Predictions of a model fitted to DFT for materials that may not exist (not calculations)

C2/c SrGeO3(10-1) on Fd-3m MgAl2O4(111); ML-r2SCAN+rVV10 (remark: this method failed a lab check); interface separation energy: 1.93 J/m^2